# Surrogate-model predictions for known or invented materials (not first-principles results)

triclinic C₁₈H₁₉SO₂ [P1̄, #2] / ML-DFT-HSE06 / predicted electronic band gap: 2.7 eV
(101̄2)-oriented hexagonal LiAlSi₃C₄ surface [P6₃mc, #186], from the bulk band edges / ML-DFT-r2SCAN / ionisation energy: 5.3 eV
SrTa6O16 [P4/mmm], La on Sr's site / an ML model of the study of a defect (r2SCAN, against HSE06's band edges, with one trapped carrier's self-interaction removed) (remark: further charges may be stable) / defect formation energy (DFE) with E_F at the center of the band gap, under defect-favoring growth conditions: -1.7 eV
zirconium nitride (100)/1L-GeS contact / ML-r2SCAN+rVV10 with HSE06 band edges (remark: this method failed a lab check) / electron injection barrier: 0.4 eV
tetragonal Cr₆Mo₅C₇ [I422, #97] / ML-DFT-r2SCAN / formation enthalpy: 0.0 eV atom⁻¹
crystalline PtV on top of amorphous hafnium oxide, interfacial oxygen 7 nm⁻² / ML-DFT-r2SCAN (remark: a learned potential made the glass) / work per unit area to separate the interface without relaxation: 3.2 J/m²
In15Zr22N40 [R-3m] / ML-DFT-r2SCAN / predicted electronic band gap: 0.0 eV
α-FeSi₂ on top of gallium arsenide (110) / ML-DFT-r2SCAN / interface energy per unit area: 1.8 J/m²
orthorhombic Nb₂PS₁₀ [P2₁2₁2, #18], P and S on each other's sites, charge: 0 / ML-r2SCAN+rVV10 / antisite pair formation energy (nearby sites): 3.1 eV
triclinic potassium strontium fluorocarbonate [P1̄, #2] / ML-DFT-r2SCAN (remark: without LO-TO splitting) / highest-frequency Γ mode without LO–TO splitting: 1506 cm-1
CaHfS3 [Pnma], Hf on S's site, in the growth that favours it most / ML-r2SCAN with HSE06 band edges (remark: further charges may be stable) / defect formation energy E^f for a mid-gap Fermi level: 2.1 eV
triclinic AlSbO₄·H₂O [P1̄, #2] / ML-DFT-r2SCAN / shear modulus of elasticity: 69 GPa
hexagonal KLiO₂ [P6₃/mmc, #194] / ML-r2SCANh / ε(0): 7
film of tellurium dioxide (100) on yttrium sesquicarbide (100) / ML-r2SCAN+rVV10 (remark: this method failed a lab check) / work of interfacial separation: 3.4 J/m²
tetragonal K₂CeYI₄Br₄Cl₂ [I4/mmm, #139] / ML-r2SCAN+rVV10 / m_e*: 12 m_e
tin (101)/1L-antimonene contact / ML-r2SCAN+rVV10 / energy per unit area to separate the interface into unrelaxed slabs: 0.4 J/m²